Estimates from a network trained on simulations.

## SnSe₂ monolayer/NiSi₂(110)
ML-r2SCAN+rVV10 with HSE06 band edges results
remark: this method failed a lab check
electron barrier: 0.12 eV

## In0.0625Ga0.9375Sb/In0.875Al0.125Sb on InSb(001)
ML-HSE06 with spin–orbit coupling results
remark: this method failed a lab check
hole barrier from the first layer into the second: 0.30 eV